# Values estimated by a neural network for real and hypothetical materials

Calculations on a tellurium dopant on a bromine site in ThNBr [P4/nmm] with ML-r²SCAN+rVV10 with HSE06 band edges (remark: further charges may be stable) yield a transition level above valence band (0/-1) of 1.0 eV. With ML-r²SCAN+rVV10, we obtain for P6/mmm YGa2(11-20) covered by Pm-3m ThRh3(110) (remark: this method failed a lab check) a work of separation of 4.2 J/m². With ML-HSE06 with spin–orbit coupling, we obtain for the Ge0.5Si0.5/Si0.21875Ge0.6875Sn0.09375 heterojunction grown on Si(001) (remark: this method failed a lab check) an electron barrier from the first layer into the second of 0.0 eV. Calculations on a (110) slab of Gd2Ti2O7 pyrochlore with ML-RPBE yield an adsorption energy of H by RPBE of -0.1 eV. With ML-r2SCAN, we obtain for (Bi,Ga)Ox-inserted amorphous SiO2/HfO2 (inserted cations: 75% Bi, 25% Ga) (remark: a learned potential made the glass; this method failed a lab check; the HfO2 is largely crystalline) a threshold shift of -0.57 V. Calculations on Mg(0001) on Al2O3(01−12) (corundum structure) with ML-r²SCAN+rVV10 (remark: this method failed a lab check) yield a work of separation of 0.9 J/m². With ML-r²SCAN+rVV10, we obtain for amorphous Zr89Sr8Co3 oxide (remark: a learned potential made the glass) a density of 5.4 g/cm³. Calculations on Tl2ZnHfTeS3 [Cm] with ML-r2SCAN yield a bulk modulus of 35 GPa. With ML-r²SCAN with HSE06 band edges, we obtain for Nb2Se3 deposited on 6H-SiC(0001) (remark: this method failed a lab check) an electron barrier of 0.4 eV. Calculations on amorphous As53Al40Y7 oxide with ML-HSE06 (remark: a learned potential made the glass) yield a predicted gap with tail states of 4.8 eV. Calculations on Pb2OICl [Cmme] with ML-r²SCAN+rVV10 yield a shear modulus of 15 GPa. Calculations on a Re(0001) coating on Y2Si2O7(111) with ML-r²SCAN+rVV10 (remark: this method failed a lab check) yield a work of separation of 1.2 J/m². Calculations on a nitrogen dopant on an oxygen site in BaAl2O(BO3)2 [R32] (defect formation energy minimized over growth conditions) with ML-r²SCAN with HSE06 band edges (remark: further charges may be stable) yield a formation energy with Fermi level in mid gap of 2.7 eV. With ML-r²SCAN+rVV10 with HSE06 band edges, we obtain for P4/nmm PrOBr(001) with a P63mc ZnO(10-10) overlayer (remark: 4f levels left out) a valence offset (film less substrate) of 1.1 eV. Calculations on a sulfur dopant on a phosphorus site in IrSbP [P21/c] (defect formation energy minimized over growth conditions) with ML-r²SCAN with HSE06 band edges (remark: further charges may be stable) yield a formation energy with Fermi level in mid gap of 0.7 eV. With ML-HSE06 with spin–orbit coupling, we obtain for the Cd0.5Zn0.5S/AlP0.75As0.25 heterojunction grown on In0.1875Ga0.8125P(001) (remark: this method failed a lab check) an electron barrier from the first layer into the second of 0.2 eV. With ML-r²SCAN+rVV10, we obtain for the (11-21) surface of KTaSe3 [P63/mmc] a surface energy of 0.3 J/m². Calculations on a (10-14) slab of PrMoP2 [R-3m] with ML-r2SCAN yield an adsorption energy of O by r2SCAN of -0.8 eV. Calculations on In2HfO5 [P21/c] with ML-r2SCAN yield a mean lattice thermal conductivity with one isotope of each element at 300 K by the Boltzmann equation in r2SCAN of 2.2 W/(m K). Calculations on glassy Ti47Si42Al11 with ML-r2SCAN (remark: a learned potential made the glass) yield a density of 4.1 g/cm³. With ML-r²SCAN+rVV10, we obtain for glassy B2O3-Y2O3-MgO (15 mol% Y2O3 and 13.1 mol% MgO, balance B2O3) (remark: a learned potential made the glass) a density of 2.8 g/cm³. With ML-HSE06, we obtain for a calcium dopant on a cesium site in CsYSn4S10 [P-1] (remark: further charges may be stable) a transition level above valence band (+1/0) of 2.1 eV. With ML-r²SCAN+rVV10, we obtain for TlGe2PH4F6 [P21] a formation energy of -1.5 eV per atom. Calculations on a boron interstitial in Mo2B2O9 [P21/c] (defect formation energy minimized over growth conditions) with ML-r²SCAN with HSE06 band edges (remark: further charges may be stable) yield a formation energy with Fermi level in mid gap of 0.3 eV.